crystal & symmetry & system & functional & remark & transition level above valence band (+1/0) [eV] \\
\hline
Eu$_{2}$AgO$_{3}$F & P4/nmm & F vacancy & ML-DFT-HSE06 & further charges may be stable & 1.64 \\
La$_{2}$Pd$_{2}$O$_{5}$ & P4$_{2}$/m & C at the O position & ML-DFT-HSE06 & further charges may be stable & 1.26 \\
ZnGa$_{2}$SnP$_{4}$ & P2$_{1}$ & P vacancy & ML-DFT-HSE06 & further charges may be stable & 0.84 \\
Ca$_{3}$MgSe$_{4}$ & Cmmm & Ca self-interstitial & ML-r2SCAN with HSE06 band edges & further charges may be stable & 3.05 \\